A machine-learned model estimated all of the following values to approximate the stated functional; they are not calculations or measurements. Some random noise has been added.

This section concerns chlorine substituting for Se adjacent to bismuth on the Se sublattice in ML MoSe2 (remark: all defects neutral), whose binding energy in ML-estimated HSE06 is 1.2 eV.
In this work, the trap binding energy (last interstitial only, all species neutral, positive if trapped) for an interstitial zirconium atom trapped by a vacant site bordered by three Sb in substitutional positions in diamond-cubic Ge (Fd-3m) at the ML-estimated HSE06 level is 2.4 eV.
Using ML-estimated HSE06, we find that the pair dissociation energy (energy needed to split the neutral pair into isolated neutral defects) for substitutional hafnium on the W site paired with substitutional aluminum on the W site at nearest-neighbour distance in ML WSe2 is 1.0 eV.
The predicted E_bind (isolated defects minus complex) for neutral pair from neutral constituents for a defect pair of a Mo interstitial and Be at a substitutional site in germanium (Ge), using ML-estimated HSE06, is about 2.2 eV.
[ML-estimated r2SCAN] The relaxed interfacial work of separation for YF3(111) coated with Au(001), with 1.7 atoms of chlorine per square nanometre at the boundary (remark: not checked against measurements) is about 0.01 J/m².
The ML-estimated r2SCAN result for the interface segregation energy (lowest-energy interface site minus semiconductor bulk site) of nitrogen substituting for Si at the Si(001) face beneath a layer of a-AlO1.29N0.14 (remark: an idealized interface; a learned potential made the glass) is -1.1 eV.
ML-estimated r2SCAN puts the interface segregation energy for one lithium atom in an interstitial position at the interface of Sr on Si(001) (remark: an idealized interface) at -0.3 eV.
The short answer is that the ML-estimated HSE06 E_bind (neutral pair from neutral constituents, > 0 is attractive) for a substitutional P impurity at the S site complexed with a substitutional Li impurity at the W site in 2H-WS2 is 0.4 eV.
Entry for Pt in an interstitial position neighboring vanadium in an interstitial position in c-boron nitride: ML-estimated HSE06 pairing energy for neutral pair from neutral constituents (energy cost of separating the pair) = 3.3 eV.
Method: ML-estimated r²SCAN+rVV10; property: impurity-modified work of separation; structure: TiAl(101) deposited over 3.9 nitrogen atoms per square nanometre on TaN-ended Ta2N(11-21) (remark: this method has passed no lab check, and failed one on pairs that react); value: 3.11 J/m².
Evaluating the binding energy of the added interstitial for the defect in diamond cubic Si (Fd-3m) made by adding the iron interstitial to the vacancy-dopant cluster SV (remark: all defects neutral) with ML-estimated HSE06 gives 3.0 eV.
For the work of separation (relaxed separated slabs minus the joined interface, per unit area, with the impurity on its preferred side) of Ag(111) on Sr2TiO4(001) with 8.9 atoms/nm² of carbon trapped beneath the film (remark: this method failed a lab check: a work of adhesion's change between two substrates), ML-estimated r²SCAN+rVV10 yields 1.0 J/m².
Evaluating the binding energy (positive if they attract) (between neutral defects) for the complex formed by chromium in an interstitial position and substitutional lithium on the silicon site (Cr_i–Li_Si) in zinc blende SiGe (F-43m, no. 216, ordered alloy) with ML-estimated HSE06 gives 2.2 eV.
We consider an interstitial hydrogen atom at the plane of contact between TiPdGe and Si(001) (remark: an idealized interface), for which the ML-estimated r2SCAN best-site segregation energy (interface minus semiconductor interior) is about -0.5 eV.
